At the ML-r²SCAN with hybrid band edges level, amorphous Hf0.7Nb0.3O2.15 on In2AsP (remark: a learned potential made the glass; this method failed a lab check) shows a conduction band discontinuity (Hf0.7Nb0.3O2.15 minus In2AsP) of 2.2 eV.
At the ML-r²SCAN level, Ge6In9MgPt3Sc6Y2 in No. 38 shows a G of 47 GPa.
According to ML-r²SCAN with hybrid band edges, amorphous Al0.9Ba0.1O1.05N0.26 on 4H-SiC (remark: a learned potential made the glass; this method failed a lab check) has a conduction band discontinuity (Al0.9Ba0.1O1.05N0.26 minus 4H-SiC) of 0.7 eV.
According to ML-r²SCAN, the (11-20) surface of CaHfZn17 in R3m has a WF of 4.2 eV.
According to ML-r²SCAN+rVV10, Nb(110) on RuO2(101) (rutile structure) (remark: this method failed a lab check) has an interfacial cleavage energy of 5.1 J/m2.
According to ML-r²SCAN with hybrid band edges, a-Hf0.6Sn0.4O2 on a 1L-WSe2 substrate (remark: a learned potential made the glass; this method failed a lab check) has a conduction band discontinuity (Hf0.6Sn0.4O2 minus WSe2) of -0.2 eV.
According to ML-HSE06, Te8V2Zn3(010) surface in No. 64 (from the bulk band edges) has an E_vac − E_VBM of 5.3 eV.
At the ML-r²SCAN+rVV10 level, neutral v(Te) in Dy3K4NdTe8 in No. 166 (Te-rich limit) shows a defect formation enthalpy ΔH_f of 4.4 eV.
According to ML-r²SCAN, B2O6SrTe(21-31) surface in No. 148 has an E_vac − E_VBM of 5.6 eV.
According to ML-HSE06+SOC, In0.1875Ga0.8125Sb/AlAs0.3125Sb0.6875 on GaAs(001) (remark: this method failed a lab check) has a band offset VBM(In0.1875Ga0.8125Sb) − VBM(AlAs0.3125Sb0.6875) of 0.8 eV.
According to ML-r²SCAN+rVV10, a-Ga14Ge26As8Se52 (at.%) (remark: a learned potential made the glass) has an energy of formation from the elements of -0.3 eV atom⁻¹.
According to ML-r²SCAN+rVV10 with HSE06 band edges, a Pb(111) contact to 1L-PbI2 (remark: this method failed a lab check) has an n-SBH of -0.3 eV.
At the ML-r²SCAN level, Cr4O12Sn3V(110) surface in No. 2 shows an E_vac − E_VBM of 4.5 eV.
At the ML-r²SCAN level, CaLaOSb in No. 129 shows a predicted energy gap of 0.3 eV.
At the ML-PBEsol+U level, Ba2CaIO6 in No. 2 (remark: without LO-TO splitting) shows a top zone-centre optical mode of 719 cm⁻¹.
According to ML-r²SCAN, CsF4Tl in No. 165 has a m_h of 7 mₑ.
According to ML-r²SCAN with HSE06 band edges, the CdS(0001)–HfMo2 interface (remark: this method failed a lab check) has an n-SBH of -0.2 eV.
At the ML-r²SCAN+rVV10 level, CdInKSe3 in No. 14 shows a ΔE_f of -0.9 eV atom⁻¹.
According to ML-r²SCAN, B24C4MnZn in No. 44 has an incompressibility of 236 GPa.
According to ML-r²SCAN, Au6PaTi in No. 25 has a bare plasma frequency ω_pl of 3.1 eV.
According to ML-r²SCAN, the interchange of one Pd atom and one Ti atom in Pd7Ti in No. 187 (charge: 0) has an E_f (close antisite pair) of 0.6 eV.
At the ML-HSE06+SOC level, GaP0.875As0.125/Ga0.6875Al0.3125As on AlAs0.0625P0.9375(001) (remark: this method failed a lab check) shows a band offset VBM(GaAs0.125P0.875) − VBM(Al0.3125Ga0.6875As) of -0.4 eV.
At the ML-r²SCAN+rVV10 level, Ca2NNa4 in No. 164 shows a predicted energy gap of 0.0 eV.
According to ML-r²SCAN, As2FeNi3(01-1) surface in No. 2 has a specific surface energy of 1.0 J/m2.
At the ML-r²SCAN+rVV10 level, Al14Mg7MoSi7Te30 in No. 23 shows a m_h of 2.8 mₑ.
At the ML-r²SCAN+rVV10 level, K2Ge3Se7 in Pmm2 shows a m_h of 1.5 mₑ.
At the ML-r²SCAN+rVV10 level, a-(ZnO)0.51(SnO2)0.3(SiO2)0.19 (remark: a learned potential made the glass) shows an elastic modulus (E) of 100 GPa.
According to ML-RPBE, AuGa3(10-11) surface in No. 194 has an E_ads of OH (RPBE) of -0.2 eV.
According to ML-r²SCAN+rVV10, amorphous Zr6Sn6Te81Ge7 (remark: a learned potential made the glass) has a mass density of 5.7 g/cm³.
At the ML-HSE06 level, Cd3In4O9 in No. 35 shows a predicted energy gap of 1.6 eV.
According to ML-r²SCAN+rVV10 with HSE06 band edges, tetragonal AgIn5Se8(001) on top of cubic DyNiSb(100) (remark: 4f levels left out) has a band offset VBM(AgIn5Se8) − VBM(DyNiSb) of -1.1 eV.
At the ML-r²SCAN+rVV10 level, Cs2La2HfSe6 in C2/m shows a ΔE_f of -1.9 eV atom⁻¹.